Estimates for ideal, clean interfaces

ML-estimated r²SCAN+rVV10 predicts that Cu(111) on Sb2O3(100) (valentinite structure) (remark: this method failed a lab check: a work of adhesion's change between two substrates) has a work of separation of 0.5 J m-2.
ML-estimated r²SCAN+rVV10 predicts that Fm-3m Cu(111) on P21/c As2Se3(010) (remark: this method failed a lab check: work of separation) has a work of separation of 0.9 J m-2.
ML-estimated r²SCAN+rVV10 gives Ru$_2$Si(001) [Pnma] grown on CuAlSe$_2$(110) [I$\bar{4}$2d] (remark: this method failed a lab check: work of separation) a work of separation of 2 J m-2.
ML-estimated r²SCAN+rVV10 predicts that NiB(010) [Cmcm] grown on GdSb(100) [Fm$\bar{3}$m] has a work of separation of 1.8 J m-2.
ML-estimated r²SCAN+rVV10 gives HoTe(100) [Fm$\bar{3}$m] grown on BaAg$_2$(112) [Imma] a work of separation of 1.1 J m-2.
ML-estimated r²SCAN+rVV10 gives Ti(10$\bar{1}$0) [P6$_3$/mmc] grown on Ba$_2$PbO$_4$(001) [I4/mmm] (remark: this method failed a lab check: work of separation) a work of separation of 4.1 J m-2.
ML-estimated r²SCAN+rVV10 predicts that Pm-3m HfIr3(100) on Pnma BaCO3(101) (remark: this method failed a lab check: work of separation) has a work of separation of 1.1 J m-2.
ML-estimated r²SCAN+rVV10 predicts that Cmcm TiSi2(010) on Pm-3m SrTl(110) has a work of separation of 1.8 J m-2.
ML-estimated r²SCAN+rVV10 predicts that CuScO$_2$(11$\bar{2}$0) [P6$_3$/mmc] grown on NdOCl(001) [P4/nmm] has a work of separation of 0.6 J m-2.
ML-estimated r²SCAN+rVV10 gives TiN(100) [Fm$\bar{3}$m] grown on YCuO$_2$(11$\bar{2}$2) [P6$_3$/mmc] (remark: this method failed a lab check: work of separation) a work of separation of 1.5 J m-2.
ML-estimated r²SCAN+rVV10 predicts that BiGaO$_3$(100) [Pcca] grown on AlInN$_2$(010) [Pmc2$_1$] [wurtzite (10-10)] has a work of separation of 2.1 J m-2.
ML-estimated r²SCAN+rVV10 gives Ir$_3$Si$_4$(100) [Pnma] grown on Cr$_3$C$_2$(001) [Pnma] a work of separation of 4 J m-2.